Estimated by a model fitted to DFT

Fm-3m Ir(100) on R3m MoS2(0001) by surrogate r2SCAN+rVV10 (remark: this method failed a lab check: work of separation) => work per unit area to separate the interface into two free surfaces 1.93 J m-2
tin(110) deposited on Nb5Ge3(110) by surrogate r2SCAN+rVV10 => work per unit area to separate the interface into two free surfaces 2.72 J m-2
YGe3(010) deposited on SnF3(100) by surrogate r2SCAN+rVV10 (remark: this method failed a lab check: work of separation) => work per unit area to separate the interface into two free surfaces 3.23 J m-2
tungsten carbide (10-11) deposited on magnesium bromide (0001) by surrogate r2SCAN+rVV10 (remark: this method failed a lab check: work of separation) => work per unit area to separate the interface into two free surfaces 0.38 J m-2
rubidium selenide (111) deposited on palladium tetrafluoride (100) by surrogate r2SCAN+rVV10 => work per unit area to separate the interface into two free surfaces 1.84 J m-2
Sn-terminated strontium stannate (010) (orthorhombic perovskite type)/osmium(0001) interface by surrogate r2SCAN+rVV10 (remark: this method failed a lab check: a work of adhesion's change between two substrates) => reversible work per unit area to separate the interface into two free surfaces 2.35 J m-2
Pnma PdGe(011) on I4/mmm Pa(110) by surrogate r2SCAN+rVV10 => work per unit area to separate the interface into two free surfaces 3.06 J m-2
iron platinum (100) deposited on tantalum diantimonide (10-1) by surrogate r2SCAN+rVV10 => work per unit area to separate the interface into two free surfaces 2.9 J m-2